Surrogate-model predictions

{"formula": "ferroelectric orthorhombic hafnia", "case": "N_i–Fe_i center", "xc": "estimated HSE06", "E_bind (positive if bound) for Fe_i[+2] + N_i[0] ⇌ (Fe_i–N_i)[+2] [eV]": 0.78}
{"formula": "monoclinic ZrO2", "sg": "P21/c", "case": "Mg on Zr's site next to Zn on Zr's site", "xc": "ML-estimated HSE06", "E_bind (positive if bound) for Fermi level at the conduction band minimum [eV]": -0.53}
{"formula": "hexagonal gallium(III) nitride", "case": "Cr_i–Hf_Ga center", "xc": "ML-HSE06", "E_bind (positive if bound) for Hf_Ga[+1] + Cr_i[+3] ⇌ (Hf_Ga–Cr_i)[+4] [eV]": -1.38}
{"formula": "4H-silicon carbide", "case": "O_C–Ge_C center", "xc": "ML-estimated HSE06", "E_bind (positive if bound) for neutral defects [eV]": 0.92}